Estimates, from a fitted model

Columns: ML-estimated transverse sound velocity [m/s]; ML-estimated bulk modulus [GPa]; ML-estimated formation enthalpy [eV/atom]
Li0.15Ag0.85 1710 87 -0.08
Cd2.99Gd0.01Sb2 (P-3m1) 1339 43.9 -0.08
F6 K3 Sc1 2631 35.7 -3.58
LuNi0.19Co0.81Sb 2392 106 -0.74
Nb1 P1 Sr1 2779 74 -0.91
CaCu2As2 (I4/mmm) 2280 73 -0.58
C1 Rh3 2896 266 -0.01
Mo6 S8 Si1 2518 86 -0.76
Cu1 Mo1 Zr1 2766 159 -0.13
Al1 C1 W2 3052 262 -0.14
Si1 Te1 1990 31.6 -0.15
Cu1 Nb7 2399 178 0.00
Ba2 Cs2 O3 (R-3m) 1589 32.3 -2.13
Ag1 Mn1 Sb1 1654 53 -0.08
Hf2AlC0.2N0.8 3249 170 -1.10
Hf1 Pb2 1451 79 -0.21
Cr1 Fe1 O13 Pm6 2996 143 -3.28
BaMgGe0.2Sn0.8 2160 32.9 -0.60
Ba3 Cl12 K2 Pt1 1589 20.2 -2.13
Al0.9Ga0.1PSe4 1740 21.2 -0.51
Mg3Al2Ge3O12 (Ia-3d) 4364 160 -2.75
TiMo5 3210 231 -0.10
Se2 Sm3 Te1 (P-3m1) 2072 53 -2.00
Bi2 Ca3 S7 2316 46.3 -1.33